Estimated by a model fitted to DFT

Formula; Functional; Remark; Work of separation [J/m²]
Na(110)/Ge(110) interface; ML-predicted r2SCAN+rVV10; this method failed a lab check: work of separation; 1.65
Cu(001)/TiAl-terminated Ti3AlN(111) (antiperovskite type) interface; ML-predicted r2SCAN+rVV10; this method has passed no lab check, and failed one on pairs that react; 3.95
TiN(100)/W2B(101) interface; ML-predicted r2SCAN+rVV10; -; 2.61
P6/mmm TaB2(10-12) on Pm-3m Ni3Si(100); ML-predicted r2SCAN+rVV10; -; 4.95
MgAu(110)/PtCoO2(0001) interface; ML-predicted r2SCAN+rVV10; -; 4.16
Fm-3m ThN(111) on Fd-3m ScNi2(111); ML-predicted r2SCAN+rVV10; -; 3.9
Ag(111)/HfSi2(001) interface; ML-predicted r2SCAN+rVV10; -; 2.05
Fm-3m Cu(110) on P63/mmc RhTe(10-10); ML-predicted r2SCAN+rVV10; -; 1.62
Ru2Si(100)/YGa2(10-11) interface; ML-predicted r2SCAN+rVV10; -; 3.51
Mo(111)/NaCl(100) interface; ML-predicted r2SCAN+rVV10; this method failed a lab check: work of separation; 0.74
Fm-3m Cs2PbCl6(110) on Immm CsS(101); ML-predicted r2SCAN+rVV10; -; 0.42
Hf(0001)/PbSe(100) interface; ML-predicted r2SCAN+rVV10; this method failed a lab check: work of separation; 2.67
InSe(0001) (P6_3/mmc)/GaS(0001) interface; ML-predicted r2SCAN+rVV10; -; 0.21
LaTe(100)/Ru2B3(10-12) interface; ML-predicted r2SCAN+rVV10; -; 2.53
LaPb3(110)/SiGe(110) interface; ML-predicted r2SCAN+rVV10; this method failed a lab check: work of separation; 1.65
YCu5(10-10)/ScAl3(111) interface; ML-predicted r2SCAN+rVV10; -; 2.65